These calculated values have been blurred a little, so none is exact.

With the approximate r2SCAN (Ansatz, on VASP's structure) functional, the shift in the Schottky barrier for electrons for wide sample 6 of the contact of amorphous Ti0.50(Si,Ge)0.50 on Si0.5Ge0.5 with Ge replaced by B at plane 2, site 6 (3 Ge and 1 Si neighbours) works out to about 0.24 eV.
The approximate PBE0 prediction for the charge-state transition level (0/+1) referenced to the VBM of yttrium substituting for hafnium neighboring strontium substituting for hafnium in polar orthorhombic hafnium oxide (Pca2_1) (remark: the host may rearrange around Sr_Hf–Y_Hf(+1)) is about 1.2 eV.
Applied to Y on GaP(001) (remark: this method failed a lab check: a barrier's change between two contacts on one III–V crystal; this method failed a lab check: a barrier's change between two nitrides or other such compounds on Si or Ge), approximate r2SCAN with HSE06 band edges gives the ΦBn as about 0.41 eV.
Note on amorphous Ta0.8Mg0.2O2.2 on Si (remark: a learned potential made the glass; this method failed its lab check): conduction band offset ΔEc (positive if lower in Si) with approximate r2SCAN with hybrid band edges is 0.92 eV.
Here the charge-state transition level (-3/-1) under the CBM for strontium substituting for zirconium neighboring gallium substituting for zirconium in m-zirconia (remark: the host may rearrange around Ga_Zr–Sr_Zr(-1)) is given by approximate HSE06 as about 3.62 eV.
For a system consisting of orthorhombic PdF4(110) with a rhombohedral YOF(0001) overlayer, the approximate r2SCAN+rVV10 with HSE06 band edges valence band offset ΔEv (positive if lower in PdF4) is 1.22 eV.
